Machine-learning estimates, not calculations

| crystal | space group | system | theory | remark | result |
|---|---|---|---|---|---|
| bulk hexagonal BN | - | Ni_B-O_N complex | ML-HSE06 | - | binding energy in the neutral charge state 5.52 eV |
| α-Al2O3 | R-3c | nearest-neighbour configuration of the Ti_Al substitutional defect and Br occupying one O site | ML-predicted HSE06 | shallow levels aren't counted | 0/-2 ionization level above the VBM 7.71 eV |
| CaF2 | Fm-3m | interstitial copper beside boron replacing a calcium atom | estimated HSE06 | shallow levels aren't counted | position of the +3/+2 level above the VBM 2.78 eV |
| baddeleyite (ZrO2) | - | nearest-neighbor pair of calcium replacing a zirconium atom and substitutional boron on the zirconium sublattice | ML-estimated HSE06 | shallow levels aren't counted | ε(+1/0) referenced to the valence band edge 0.78 eV |
| bulk 2H-WS2 | - | +2 state of Ca atom at an interstitial site | ML-estimated r2SCAN | - | rate-limiting migration barrier 1.44 eV |
| polar orthorhombic HfO2 | - | Mg at a site normally held by Hf directly beside Sn occupying one Hf site | ML-HSE06 | - | binding energy (positive if they attract) (Mg_Hf(-2) + Sn_Hf(-2) → Mg_Hf–Sn_Hf(-4)) -0.31 eV |
| Cu2O | Pn-3m | Ga on Cu's site next to a vacancy of O | ML-HSE06 | - | reaction energy gain for Ga_Cu(+2) + v_O(0) → Ga_Cu–v_O(+2) 0.08 eV |
| 4H-SiC | - | Mg on the Si sublattice next to Se occupying one Si site | estimated HSE06 | - | binding energy, neutral complex from neutral partners 4.31 eV |
| tetragonal SrTiO3 | - | nearest-neighbor pair of an extra, interstitial iron atom and hafnium on the titanium site | estimated HSE06 | shallow levels aren't counted | ε(+1/0) − E_V 3.25 eV |
| beta-Si3N4 | P63/m | Be on Si's site next to interstitial H | ML-HSE06 | - | binding energy (positive if they attract) (Be_Si(-2) + H_i(+1) → Be_Si–H_i(-1)) 2.48 eV |
| anatase TiO2 | - | Be_Ti-Y_Ti complex | estimated HSE06 | - | equilibrium binding energy at mid-gap 0.07 eV |
| MgO | Fm-3m | Cr migration by the interstitial mechanism, rock-salt, charge 0 | surrogate r2SCAN | - | energy barrier for diffusion (excluding formation) 0.47 eV |
| c-In2O3 | - | N_O-Ni_i pair | ML-estimated HSE06 | - | binding energy at E_F = mid-gap 0.52 eV |
| hexagonal La2O3 | - | Fe substituting for La next to substitutional Ge on the La sublattice | ML-estimated HSE06 | shallow levels aren't counted | 0/-2 level relative to the VBM 3.44 eV |
| 2H-WSe2 | P63/mmc | single Ta atom replacing W and one In atom in place of a host W atom on neighbouring sites | ML-predicted HSE06 | - | binding energy (positive if they attract) (In_W(0) + Ta_W(-1) + h⁺ → In_W–Ta_W(0)) 0.26 eV |
| alpha-SnO | - | silicon atom occupying a tin site paired with a Li_i interstitial | surrogate HSE06 | - | pair binding energy for a Fermi level at the conduction band's bottom 0.21 eV |